{"compound": "In₆Li₁₅Mg₇Rh₃", "space_group": "P4₂/mcm", "method": "ML-r2SCAN", "ρ0 × λ [×10⁻¹⁶ Ω m²]": 17.4}
{"compound": "ScTaWZr", "space_group": "I4/mmm", "method": "ML-r2SCAN", "ρ0 × λ [×10⁻¹⁶ Ω m²]": 9.7}
{"compound": "Al₈RhY₂", "space_group": "P4/mmm", "method": "ML-r2SCAN", "ρ0 × λ [×10⁻¹⁶ Ω m²]": 17.4}
{"compound": "Cu₂InSc₂", "space_group": "C2/m", "method": "ML-r2SCAN", "ρ0 × λ [×10⁻¹⁶ Ω m²]": 17.1}
{"compound": "B₂FeHf₂", "space_group": "Immm", "method": "ML-r2SCAN", "ρ0 × λ [×10⁻¹⁶ Ω m²]": 17.0}
{"compound": "Ba₂Ge₆RhSr₁₂Zn₁₃", "space_group": "P2/m", "method": "ML-r2SCAN", "ρ0 × λ [×10⁻¹⁶ Ω m²]": 45.4}
{"compound": "Hf₂NiRh₃", "space_group": "P3̄m1", "method": "ML-r2SCAN", "ρ0 × λ [×10⁻¹⁶ Ω m²]": 18.6}
{"compound": "Ga₂NiSr₂Zn", "space_group": "Ibam", "method": "ML-r2SCAN", "ρ0 × λ [×10⁻¹⁶ Ω m²]": 18.9}
{"compound": "Ba₃Ca₉InNa₄Sn₃", "space_group": "Cmmm", "method": "ML-r2SCAN+rVV10", "ρ0 × λ [×10⁻¹⁶ Ω m²]": 79}
{"compound": "NiRhY₂", "space_group": "Amm2", "method": "ML-r2SCAN", "ρ0 × λ [×10⁻¹⁶ Ω m²]": 15.8}
{"compound": "PuGa3", "space_group": "R-3m", "method": "ML-r2SCAN", "ρ0 × λ [×10⁻¹⁶ Ω m²]": 29.7}
{"compound": "Pd6GaSn", "space_group": "P4/mmm", "method": "ML-r2SCAN", "ρ0 × λ [×10⁻¹⁶ Ω m²]": 12.8}
{"compound": "La₄TeTl₃", "space_group": "P2/c", "method": "ML-r2SCAN+rVV10", "ρ0 × λ [×10⁻¹⁶ Ω m²]": 38.1}
{"compound": "Ca₅MnPb₃", "space_group": "C2", "method": "ML-r2SCAN", "ρ0 × λ [×10⁻¹⁶ Ω m²]": 83}
{"compound": "Mg₂SrZn₉", "space_group": "R3̄m", "method": "ML-r2SCAN", "ρ0 × λ [×10⁻¹⁶ Ω m²]": 16.5}
{"compound": "PrB2C2", "space_group": "P4/mbm", "method": "ML-r2SCAN", "ρ0 × λ [×10⁻¹⁶ Ω m²]": 15.8}